Estimates from a network trained on simulations for possibly hypothetical materials

Formula & Symmetry & Theory & Remark & Result \\
\hline
Ir(111)/ML WSSe (S side down) & - & ML-r²SCAN+rVV10 with HSE06 band edges & this method failed a lab check & electron barrier 0.75 eV \\
Y(0001) on berlinite-type GaPO₄(011̄2) & - & ML-r²SCAN+rVV10 with HSE06 band edges & - & electron barrier 1.74 eV \\
cubic GaP(100) on top of hexagonal MoSe₂(0001) & - & ML-r²SCAN+rVV10 & this method failed a lab check & work of separation 0.39 J/m² \\
Sr₁₂MgZn₃Cd₄S₅O₁₅ & Cc, no. 9 & ML-r2SCAN & - & electronic permittivity by r2SCAN 4.24 \\